Neural-network predictions for materials that may not exist (not calculations).

formula & symmetry & theory & Poisson's ratio \\
\hline
BBi$_{2}$InSc$_{12}$ & P4/mmm, #123 & ML-r2SCAN & 0.25 \\